Estimated by a model fitted to DFT

ML-HSE06 predicts that the F_i-N_i complex in bixbyite In2O3 has a binding energy in the neutral charge state of 1.84 eV.
estimated r2SCAN predicts that the +3 state of F(O) diffusing via V(O) in anatase TiO2 has a diffusion barrier of 1.35 eV.